Estimated by a model fitted to DFT

We ran estimated r2SCAN+rVV10 on hexagonal Hf(0001) grown on rhombohedral Bi4Se3(0001) and found that its W_sep is 2.99 J m⁻².

When cubic YPd3(100) grown on hexagonal close-packed Lu(10-10) is calculated with estimated r2SCAN+rVV10, the W_sep is 4.33 J m⁻².

We ran estimated r2SCAN+rVV10 on R-3m PtCoO2(01-12) on Pm-3m Ti3InN(100) and found that its W_sep is 3.77 J m⁻².

We ran estimated r2SCAN+rVV10 on monoclinic MoTe2(001) grown on cubic MgAu(110) and found that its W_sep is 0.76 J m⁻².

When D0a Cu3Al(001) grown on body-centered cubic Nb(100) is calculated with estimated r2SCAN+rVV10, the W_sep is 3.42 J m⁻².

We ran estimated r2SCAN+rVV10 on P6422 TaSi2(10-11) on Pnma SrCaSi(001) (remark: this method failed a lab check: work of separation) and found that its W_sep is 1.99 J m⁻².

When trigonal Pr2O2S(01-11) grown on cotunnite-type BaH2(100) is calculated with estimated r2SCAN+rVV10, the W_sep is 0.94 J m⁻².

We ran estimated r2SCAN+rVV10 on tetragonal TaAs(001) grown on body-centered cubic Li(100) and found that its W_sep is 1.45 J m⁻².

We ran estimated r2SCAN+rVV10 on Mn5Si3-type Y5Si3(0001) grown on cubic FeNi3(111) and found that its W_sep is 3.28 J m⁻².

We ran estimated r2SCAN+rVV10 on Im-3m Mo(111) on Pm-3m TlCl(100) (remark: this method failed a lab check: work of separation) and found that its W_sep is 1.17 J m⁻².

When TaN(11-20) [P-62m] grown on orthorhombic PtGeSe(010) is calculated with estimated r2SCAN+rVV10 (remark: this method failed a lab check: work of separation), the W_sep is 0.56 J m⁻².

When orthorhombic YF3(101) grown on tetragonal Ga2Te5(100) is calculated with estimated r2SCAN+rVV10, the W_sep is 0.37 J m⁻².

We ran estimated r2SCAN+rVV10 on P-Ti3AlC(100) grown on monoclinic CuAl(001) and found that its W_sep is 3.74 J m⁻².

We ran estimated r2SCAN+rVV10 on trigonal Ti2O(10-10) grown on foordite SnNb2O6(001) (remark: this method failed a lab check: work of separation) and found that its W_sep is 3.41 J m⁻².

We ran estimated r2SCAN+rVV10 on Fd-3m Si(111) on Pnnm InS(010) and found that its W_sep is 1.94 J m⁻².

When P41212 Ti5Si4(101) on Fm-3m CaO(100) is calculated with estimated r2SCAN+rVV10 (remark: this method failed a lab check: work of separation), the W_sep is 0.9 J m⁻².

When R3m BaTiO3(11-20) on Pm-3m PbTiO3(100) is calculated with estimated r2SCAN+rVV10, the W_sep is 1.63 J m⁻².

When CrSi2-type NbGe2(10-10) grown on cubic SrTiO3(110) is calculated with estimated r2SCAN+rVV10 (remark: this method failed a lab check: work of separation), the W_sep is 1.61 J m⁻².

We ran estimated r2SCAN+rVV10 on Fm-3m Cu(111) on P-3m1 TiS2(0001) (remark: this method failed a lab check: work of separation) and found that its W_sep is 1.57 J m⁻².

We ran estimated r2SCAN+rVV10 on CuZn(110) on Ta2Si(112) (CuAl2 structure) (remark: this method has passed no lab check, and failed one on pairs that react) and found that its W_sep is 3.18 J m⁻².

We ran estimated r2SCAN+rVV10 on tetragonal YSi2(103) grown on face-centered cubic Rh(111) and found that its W_sep is 4 J m⁻².

When B1 ErAs(100) grown on hexagonal WC(10-10) is calculated with estimated r2SCAN+rVV10, the W_sep is 2.38 J m⁻².

When B-terminated NbB2(0001) covered by Sn(100) is calculated with estimated r2SCAN+rVV10 (remark: this method has passed no lab check, and failed one on pairs that react), the W_sep is 1.63 J m⁻².

When GdFeO3-type SrRuO3(010) grown on tetragonal W2B(001) is calculated with estimated r2SCAN+rVV10, the W_sep is 5.46 J m⁻².

When orthorhombic Fe3C(110) grown on hexagonal Ti2AlC(0001) is calculated with estimated r2SCAN+rVV10, the W_sep is 4.36 J m⁻².

We ran estimated r2SCAN+rVV10 on hexagonal NbSi2(10-11) grown on monoclinic InTaO4(010) (remark: this method failed a lab check: work of separation) and found that its W_sep is 1.83 J m⁻².

We ran estimated r2SCAN+rVV10 on TiB(101) covered by Pd(111) (remark: this method has passed no lab check, and failed one on pairs that react) and found that its W_sep is 4.09 J m⁻².

We ran estimated r2SCAN+rVV10 on ThO2(110) covered by Nb(110) (remark: this method failed a lab check: a work of adhesion's change between two substrates) and found that its W_sep is 1.39 J m⁻².

When orthorhombic Pt2Ge3(100) grown on orthorhombic AgCu2PS4(110) is calculated with estimated r2SCAN+rVV10 (remark: this method failed a lab check: work of separation), the W_sep is 1.13 J m⁻².

We ran estimated r2SCAN+rVV10 on La(001) on MoSi2(001) (molybdenum disilicide structure) (remark: this method has passed no lab check, and failed one on pairs that react) and found that its W_sep is 3.22 J m⁻².

We ran estimated r2SCAN+rVV10 on orthorhombic Zr3AlN(001) grown on cubic BAs(111)B (remark: this method failed a lab check: work of separation) and found that its W_sep is 2.98 J m⁻².

We ran estimated r2SCAN+rVV10 on hexagonal NiSb(10-10) grown on rhombohedral Ba2NF(10-14) (remark: this method failed a lab check: work of separation) and found that its W_sep is 1.33 J m⁻².